ML-HSE06 + SOC predicts that the InAs/In₀.₅₆₂₅Al₀.₀₆₂₅Ga₀.₃₇₅As₀.₅Sb₀.₅ interface (substrate: InP(001)) (remark: this method failed a lab check) has a valence band offset of the first layer with respect to the second layer of -0.42 eV.